# ML estimates for materials that may not exist (not first-principles results)

ML-HSE06 with spin–orbit coupling run on interface of InAsP (93.75% P) with InAs, coherently strained to (001)-oriented GaSb (remark: this method failed a lab check) finished: electron barrier from the first layer into the second = -0.4 eV
ML-HSE06 with spin–orbit coupling run on In0.4375Ga0.5625As0.9375Sb0.0625/GaAs0.25Sb0.75 on InP(001) (remark: this method failed a lab check) finished: electron barrier from the first layer into the second = 0.6 eV
ML-HSE06 with spin–orbit coupling run on interface of InGaAs (87.5% In) with In0.125Al0.875As0.125Sb0.875, coherently strained to (110)-oriented In0.1875Ga0.8125Sb (remark: this method failed a lab check) finished: electron barrier from the first layer into the second = 1.6 eV
ML-HSE06 with spin–orbit coupling run on interface of AlGaN (75% Al) with In0.3125Al0.1875Ga0.5N, coherently strained to (0001)-oriented GaN (remark: this method failed a lab check) finished: electron barrier from the first layer into the second = -1.5 eV
ML-HSE06 with spin–orbit coupling run on interface of In0.1875Al0.4375Ga0.375As0.375Sb0.625 with In0.1875Al0.25Ga0.5625As0.3125Sb0.6875, coherently strained to (001)-oriented InAs0.875P0.125 (remark: this method failed a lab check) finished: electron barrier from the first layer into the second = -0.1 eV
ML-HSE06 with spin–orbit coupling run on interface of ZnO with InGaN (18.75% In), coherently strained to (0001)-oriented ZnO (remark: this method failed a lab check) finished: electron barrier from the first layer into the second = -0.2 eV
ML-HSE06 with spin–orbit coupling run on interface of In0.875Al0.125As0.8125Sb0.1875 with InGaAs (68.75% In), coherently strained to (001)-oriented InP (remark: this method failed a lab check) finished: electron barrier from the first layer into the second = -0.1 eV
ML-HSE06 with spin–orbit coupling run on interface of In0.5625Al0.4375As0.6875Sb0.3125 with InAlAs (6.25% In), coherently strained to (001)-oriented In0.0625Al0.875Ga0.0625As (remark: this method failed a lab check) finished: electron barrier from the first layer into the second = 0.1 eV
ML-HSE06 with spin–orbit coupling run on interface of AlP with GaAsP (12.5% P), coherently strained to (001)-oriented AlAs (remark: this method failed a lab check) finished: electron barrier from the first layer into the second = 0.4 eV
ML-HSE06 with spin–orbit coupling run on interface of GaAsP (12.5% P) with GaAs, coherently strained to (110)-oriented Ge (remark: this method failed a lab check) finished: electron barrier from the first layer into the second = 0.0 eV
ML-HSE06 with spin–orbit coupling run on interface of Cd0.375Mg0.625S0.25Se0.75 with InAlP (75% In), coherently strained to (001)-oriented InP (remark: this method failed a lab check) finished: electron barrier from the first layer into the second = 0.0 eV
ML-HSE06 with spin–orbit coupling run on interface of AlAs with InAlP (62.5% In), coherently strained to (110)-oriented GaAs (remark: this method failed a lab check) finished: electron barrier from the first layer into the second = 0.1 eV
ML-HSE06 with spin–orbit coupling run on In0.125Al0.875P/AlAs on Al0.9375Ga0.0625P(110) (remark: this method failed a lab check) finished: electron barrier from the first layer into the second = -0.1 eV
ML-HSE06 with spin–orbit coupling run on interface of AlP with AlAsP (75% P), coherently strained to (110)-oriented Ge (remark: this method failed a lab check) finished: electron barrier from the first layer into the second = 0.1 eV
ML-HSE06 with spin–orbit coupling run on interface of AlGaAs (18.75% Al) with In0.3125Al0.4375Ga0.25As, coherently strained to (110)-oriented Ge (remark: this method failed a lab check) finished: electron barrier from the first layer into the second = 0.0 eV
ML-HSE06 with spin–orbit coupling run on interface of Zn0.625Mg0.375Se0.75Te0.25 with AlP, coherently strained to (001)-oriented GaAs (remark: this method failed a lab check) finished: electron barrier from the first layer into the second = -0.4 eV
ML-HSE06 with spin–orbit coupling run on interface of In0.3125Al0.5Ga0.1875As0.0625P0.9375 with InP, coherently strained to (001)-oriented GaAs (remark: this method failed a lab check) finished: electron barrier from the first layer into the second = -0.3 eV
ML-HSE06 with spin–orbit coupling run on interface of InAsP (25% P) with ZnMgSe (93.75% Zn), coherently strained to (001)-oriented InP (remark: this method failed a lab check) finished: electron barrier from the first layer into the second = 0.7 eV
ML-HSE06 with spin–orbit coupling run on Si0.46875Ge0.53125/Si0.0625Ge0.9375 on Sn(001) (remark: this method failed a lab check) finished: electron barrier from the first layer into the second = 0.2 eV
ML-HSE06 with spin–orbit coupling run on interface of Al0.25Ga0.75As0.125P0.875 with Al0.625Ga0.375As0.25P0.75, coherently strained to (001)-oriented GaAs (remark: this method failed a lab check) finished: electron barrier from the first layer into the second = -0.1 eV
ML-HSE06 with spin–orbit coupling run on interface of GaAsSb (68.75% Sb) with AlAsP (62.5% P), coherently strained to (001)-oriented In0.475Al0.525As (remark: this method failed a lab check) finished: electron barrier from the first layer into the second = -0.3 eV
ML-HSE06 with spin–orbit coupling run on interface of InAlSb (37.5% In) with GaSb, coherently strained to (001)-oriented In0.0625Al0.9375Sb (remark: this method failed a lab check) finished: electron barrier from the first layer into the second = -0.6 eV
ML-HSE06 with spin–orbit coupling run on In0.3125Ga0.6875As/In0.75Al0.25As on InP(001) (remark: this method failed a lab check) finished: electron barrier from the first layer into the second = 0.2 eV
ML-HSE06 with spin–orbit coupling run on interface of AlGaAs (31.25% Al) with In0.6875Al0.3125As0.5625P0.4375, coherently strained to (001)-oriented InP (remark: this method failed a lab check) finished: electron barrier from the first layer into the second = 0.0 eV